Estimates, from a fitted model

# ML-estimated bandgap [eV]; ML-estimated bulk modulus [GPa]; ML-estimated thermal conductivity λ [W/(m K)]; ML-estimated heat of formation [eV per atom]; ML-estimated Young's modulus [gigapascals]
K2SnF6 7.4 26.3 2.62 -2.98 34.3
Sr3Al3P5 1.9 58 3.43 -1.10 85
TlPbCl0.15I2.85 (Cmcm) 2.2 16.1 0.232 -0.66 19.7
CuB2O3F2 3.9 74 6.5 -2.41 125
Ca4EuDyB6O16 3.6 110 3.59 -3.21 124
Tb0.1Bi0.9VO4 2.6 80 1.66 -2.06 91
BaCu3Sn4O12 2.2 185 4.75 -1.79 218
In0.93Ni0.07TaO4 4.6 203 5.01 -2.64 210
Ba3Se4 1.8 35.7 0.81 -1.98 46.0
Rb0.25K0.75InTe2 1.8 18.1 0.73 -0.80 27.5
K3ZnHgCl7 4.1 18.5 0.56 -1.69 20.8
Al0.13Tm1.87O3 5.8 156 5.5 -3.91 187
Ba3Al2TeO9 4.0 134 2.80 -2.91 181
CsHo0.9Gd0.1S2 3.7 45.9 1.48 -2.13 66
Ag4Cu4SnSe6 0.78 56 0.384 -0.24 45.4
Ba3CuN2O 0.9 54 1.20 -1.23 60